Estimates for ideal, clean interfaces

Calculations on the cubic V$_3$Sn (110)/tetragonal Mo$_5$Si$_3$ (110) interface with surrogate r2SCAN+rVV10 yield a work of separation per unit area of 5.7 J/m².

Calculations on the hexagonal AuSn (0001)/cubic TaN (100) interface with surrogate r2SCAN+rVV10 yield a work of separation per unit area of 1.6 J/m².

Calculations on the W (110) [Im$\bar{3}$m]/cubic Mg$_2$Si (110) interface with surrogate r2SCAN+rVV10 (remark: this method failed a lab check: work of separation) yield a work of separation per unit area of 3.4 J/m².

With surrogate r2SCAN+rVV10, we obtain for the cubic LuPd (111)/rhombohedral NaInSe$_2$ (01$\bar{1}$2) interface (remark: this method failed a lab check: work of separation) a work of separation per unit area of 2.2 J/m².

Calculations on the tetragonal Mo$_2$N (100)/hexagonal Hf$_5$Ge$_3$ (10$\bar{1}$0) interface with surrogate r2SCAN+rVV10 yield a work of separation per unit area of 4 J/m².

With surrogate r2SCAN+rVV10, we obtain for RuAl (110) on a LaOBr (001) (matlockite type) substrate (remark: this method failed a lab check: a work of adhesion's change between two substrates) an interface separation energy of 0.5 J/m².

With surrogate r2SCAN+rVV10, we obtain for the hexagonal FeSn (0001)/hexagonal LiO (0001) interface (remark: this method failed a lab check: work of separation) a work of separation per unit area of 0.8 J/m².

Calculations on the trigonal PbSb$_2$O$_6$ (10$\bar{1}$2)/tetragonal HfO$_2$ (100) interface with surrogate r2SCAN+rVV10 yield a work of separation per unit area of 2.1 J/m².

Calculations on the cubic Au (111)/rhombohedral NaLuS$_2$ (10$\bar{1}$4) interface with surrogate r2SCAN+rVV10 (remark: this method failed a lab check: work of separation) yield a work of separation per unit area of 0.8 J/m².

Calculations on the hexagonal Co (10$\bar{1}$0)/TiO$_2$ (101) [I4$_1$/amd] interface with surrogate r2SCAN+rVV10 (remark: this method failed a lab check: work of separation) yield a work of separation per unit area of 1.3 J/m².

With surrogate r2SCAN+rVV10, we obtain for the hexagonal YSi$_2$ (11$\bar{2}$0)/hexagonal TaSi$_2$ (0001) interface a work of separation per unit area of 2.7 J/m².

Calculations on the orthorhombic ZrGe$_2$ (021)/cubic LaPd$_3$ (110) interface with surrogate r2SCAN+rVV10 yield a work of separation per unit area of 2.9 J/m².

With surrogate r2SCAN+rVV10, we obtain for the orthorhombic Nb$_2$C (011)/monoclinic Ca$_3$WO$_6$ (001) interface (remark: this method failed a lab check: work of separation) a work of separation per unit area of 1.9 J/m².

Calculations on the cubic AlSb (110)/rhombohedral KErTe$_2$ (10$\bar{1}$4) interface with surrogate r2SCAN+rVV10 yield a work of separation per unit area of 0.6 J/m².

With surrogate r2SCAN+rVV10, we obtain for Pmc21 AlInN2(010) [wurtzite (10-10)] on R3m InGaZnO4(11-20) a work of separation per unit area of 1.6 J/m².

With surrogate r2SCAN+rVV10, we obtain for the cubic MgS (100)/hexagonal AlN (10$\bar{1}$0) interface a work of separation per unit area of 1.1 J/m².

With surrogate r2SCAN+rVV10, we obtain for the cubic VH$_2$ (110)/cubic TiC (100) interface a work of separation per unit area of 2.5 J/m².

With surrogate r2SCAN+rVV10, we obtain for the cubic Al (111)/cubic Sc$_3$InN (100) interface a work of separation per unit area of 2 J/m².

With surrogate r2SCAN+rVV10, we obtain for P63mc MgTe(11-20) on R-3c PrAlO3(01-12) a work of separation per unit area of 1.2 J/m².

Calculations on the cubic TmMg (110)/hexagonal Lu (0001) interface with surrogate r2SCAN+rVV10 yield a work of separation per unit area of 2.4 J/m².

Calculations on P6/mmm YSi2(10-10) on Fm-3m NiO(100) with surrogate r2SCAN+rVV10 (remark: this method failed a lab check: work of separation) yield a work of separation per unit area of 1.1 J/m².

Calculations on Sr (111) on a Li$_2$SiO$_3$ (100) (lithium metasilicate type) substrate with surrogate r2SCAN+rVV10 (remark: this method failed a lab check: a work of adhesion's change between two substrates) yield an interface separation energy of 0.4 J/m².

Calculations on the orthorhombic Ca$_3$Ti$_2$O$_7$ (100)/tetragonal AlGaAs$_2$ (001) [zincblende (100)] interface with surrogate r2SCAN+rVV10 yield a work of separation per unit area of 1.2 J/m².

With surrogate r2SCAN+rVV10, we obtain for the tetragonal TiAl (110)/tetragonal NbIr (110) interface a work of separation per unit area of 5.3 J/m².